Neural-network predictions for known or invented materials (not simulated directly):

orthorhombic ZnCo4Se8 (Ibca, #73) was studied in ML-r2SCAN, where its Young's modulus of elasticity equals 80 GPa.
tetragonal ThZrO4 (I41/amd, #141) was studied in ML-r2SCAN+U, where its Young's modulus of elasticity equals 162 GPa.
orthorhombic Cu2ZnGeTe3O (Fdd2, #43) was studied in ML-r2SCAN, where its Young's modulus of elasticity equals 64 GPa.
triclinic Mn3Al2P4S5 (P1, #1) was studied in ML-r2SCAN, where its Young's modulus of elasticity equals 75 GPa.
tetragonal Cr7Ge (P-4m2, #115) was studied in ML-PBEsol, where its Young's modulus of elasticity equals 337 GPa.
trigonal Cs4CdAl12Bi6P4 (P31m, #157) was studied in ML-r2SCAN, where its Young's modulus of elasticity equals 57 GPa.
Within ML-r2SCAN, tetragonal ErNi4Ge2 (P42/mnm, #136) is found to have a Young's modulus of elasticity of 168 GPa.
HoNi2RuB2 (Cmmm) was studied in ML-PBEsol, where its Young's modulus of elasticity equals 289 GPa.
Within ML-r2SCAN, rhombohedral NdBa2SbO6 (R-3, #148) is found to have a Young's modulus of elasticity of 158 GPa.
Within ML-r2SCAN, tetragonal ScZn5 (I4/mcm, #140) is found to have a Young's modulus of elasticity of 111 GPa.
Hf9Mo4Nb (P63/mmc) was studied in ML-r2SCAN, where its Young's modulus of elasticity equals 148 GPa.
cubic Pd2AuSn (Fm-3m, #225) was studied in ML-r2SCAN+rVV10, where its Young's modulus of elasticity equals 66 GPa.
Within ML-LDA, hexagonal Hf16GeBi6C8 (P63mc, #186) is found to have a Young's modulus of elasticity of 181 GPa.
orthorhombic Nb2Zn3 (Fdd2, #43) was studied in ML-r2SCAN, where its Young's modulus of elasticity equals 205 GPa.
trigonal LiMgAl6Cu2SiRh (P3m1, #156) was studied in ML-r2SCAN, where its Young's modulus of elasticity equals 142 GPa.
BiAsSe3 (R3m) was studied in ML-r2SCAN+rVV10, where its Young's modulus of elasticity equals 52 GPa.
Within ML-r2SCAN+D4, Cd(NH3)2F2 (C2/m) is found to have a Young's modulus of elasticity of 29.4 GPa.
Within ML-r2SCAN, orthorhombic CsMnCl3·2H2O (Pcca, #54) is found to have a Young's modulus of elasticity of 24.0 GPa.
Within ML-r2SCAN, triclinic C12H10Br2O3 (P-1, #2) is found to have a Young's modulus of elasticity of 13.1 GPa.
Within ML-r2SCAN, cubic TiFe15 (Pm-3m, #221) is found to have a Young's modulus of elasticity of 176 GPa.
Within ML-r2SCAN, monoclinic Ga2Se2O (Cc, #9) is found to have a Young's modulus of elasticity of 59 GPa.
tetragonal NaRe2NS (P4mm, #99) was studied in ML-r2SCAN, where its Young's modulus of elasticity equals 139 GPa.
monoclinic LiDyBe8Si2As4Se8 (P21/c, #14) was studied in ML-r2SCAN+rVV10, where its Young's modulus of elasticity equals 105 GPa.
tetragonal Th2P2W (P4/mbm, #127) was studied in ML-r2SCAN, where its Young's modulus of elasticity equals 170 GPa.